Machine-learning estimates, not calculations

surrogate HSE06 predicts that Nb on Zr's site next to interstitial Zr in monoclinic ZrO2 has a binding energy (attraction positive) for Nb_Zr(0) + Zr_i(+2) → Nb_Zr–Zr_i(+2) of 0.72 eV.

ML-HSE06 predicts that the first-neighbour pair formed by In substituting for Hf and the Li-on-Hf substitution in monoclinic HfO2 has a binding energy, neutral complex from neutral partners of 1.01 eV.